{"compound": "glassy germanium-antimony-tellurium-selenium (21 at.% Ge, 22 at.% Sb, 8 at.% Te and 49 at.% Se)", "method": "ML-r2SCAN+rVV10", "remark": "a learned potential made the glass", "density [g/cm³]": 4.99}
{"compound": "glassy Al19.8Si11.1Mg8.7O60.5", "method": "ML-r2SCAN+rVV10", "remark": "a learned potential made the glass", "density [g/cm³]": 2.86}
{"compound": "glassy Si15.8Nb9Ti4.8La2.6O67.7", "method": "ML-r2SCAN+rVV10", "remark": "a learned potential made the glass", "density [g/cm³]": 3.42}
{"compound": "amorphous Mo45Co25Zr16Al14", "method": "ML-DFT (r2SCAN)", "remark": "a learned potential made the glass", "density [g/cm³]": 8.15}
{"compound": "glassy Nb21.1Ga10.4O68.5", "method": "ML-r2SCAN+rVV10", "remark": "a learned potential made the glass", "density [g/cm³]": 4.38}
{"compound": "glassy Al31.7Sr7.5Si4.8O38.6N17.4", "method": "ML-r2SCAN+rVV10", "remark": "a learned potential made the glass", "density [g/cm³]": 3.34}
{"compound": "amorphous Mg5S95", "method": "ML-r2SCAN+rVV10", "remark": "a learned potential made the glass", "density [g/cm³]": 2.05}
{"compound": "glassy Te26.5Ge4Nb1.7Zn1.3O66.5", "method": "ML-r2SCAN+rVV10", "remark": "a learned potential made the glass", "density [g/cm³]": 5.40}
{"compound": "glassy Zr17.1Hf12.4Ga9.3O38N23.3", "method": "ML-r2SCAN+rVV10", "remark": "a learned potential made the glass", "density [g/cm³]": 6.99}
{"compound": "amorphous Si77Zr16Bi7 oxynitride with 66% N", "method": "ML-r2SCAN+rVV10", "remark": "a learned potential made the glass", "density [g/cm³]": 3.76}
{"compound": "amorphous Al59Si30Bi11 oxide", "method": "ML-r2SCAN+rVV10", "remark": "a learned potential made the glass", "density [g/cm³]": 3.62}
{"compound": "glassy niobium-germanium-sulfur (15 at.% Nb, 66 at.% Ge and 19 at.% S)", "method": "ML-r2SCAN+rVV10", "remark": "a learned potential made the glass", "density [g/cm³]": 5.07}
{"compound": "amorphous Se17Te83", "method": "ML-r2SCAN+rVV10", "remark": "a learned potential made the glass", "density [g/cm³]": 5.59}
{"compound": "amorphous Sb22Te32Se46", "method": "ML-r2SCAN+rVV10", "remark": "a learned potential made the glass", "density [g/cm³]": 5.35}
{"compound": "glassy germanium-arsenic-selenium (30 at.% Ge, 26 at.% As and 44 at.% Se)", "method": "ML-r2SCAN+rVV10", "remark": "a learned potential made the glass", "density [g/cm³]": 4.56}
{"compound": "glassy La31.2Si6.2Ti1.2O61.5", "method": "ML-r2SCAN+rVV10", "remark": "a learned potential made the glass", "density [g/cm³]": 5.79}